Estimated by a model fitted to DFT

4H-SiC, complex of phosphorus at a carbon site and a sodium atom at an interstitial site
functional: surrogate HSE06
binding energy (attraction positive) for P_C(+1) + Na_i(+1) + 2 e⁻ → P_C–Na_i(0): 0.05 eV

α-quartz GeO2 [P3121], complex of substitutional Li on the Ge site and Nb at a site normally held by Ge at nearest-neighbour separation
functional: surrogate HSE06
remark: shallow levels aren't counted
-1/-2 ionization level above the VBM: 2.9 eV

monoclinic HfO2, Se on O's site next to interstitial Cr
functional: ML-HSE06
remark: shallow levels aren't counted
ε(+2/+1) referenced to the valence band edge: 2.87 eV

cubic diamond (C), Cl on C's site next to S on C's site
functional: estimated HSE06
remark: shallow levels aren't counted
+3/+2 level, VBM-referenced: 0.94 eV

monoclinic ZrO2 [P21/c], complex of sulfur substituting for oxygen and tungsten in place of one zirconium atom
functional: ML-HSE06
binding energy of the pair in charge state +2: 0.42 eV

ZnO [P63mc], migration of interstitial Fe, wurtzite, charge +2
functional: estimated HSE06
activation energy for migration: 0.83 eV

diamond cubic Si [Fd-3m], Te_Si substitution paired with a Cr interstitial
functional: ML-HSE06
binding energy in the neutral charge state: 0.75 eV

wurtzite AlN, Mn_Al-C_i complex
functional: estimated HSE06
remark: shallow levels aren't counted
-2/-3 ionization level above the VBM: 4.98 eV

α-Al2O3 [R-3c], Li in place of one Al atom paired with a vacant O site
functional: ML-estimated HSE06
equilibrium binding energy at the conduction band's bottom: -0.2 eV

α-quartz SiO2, C_Si-N_i complex
functional: ML-predicted HSE06
binding energy (positive if they attract) (Fermi level at the conduction band's bottom): 0.89 eV

TiO2 [I41/amd], Mo migration by the vacancy mechanism, anatase, on Ti's site, paired with a vacancy of Ti, charge -2
functional: estimated r2SCAN
activation energy for migration: 2.63 eV

Hf0.5Zr0.5O2 in hafnia's polar orthorhombic form, with Hf and Zr in alternate (001) planes, Li on Zr's site next to interstitial O
functional: ML-predicted HSE06
remark: shallow levels aren't counted
location of ε(-1/-3) above the valence band edge: 1.99 eV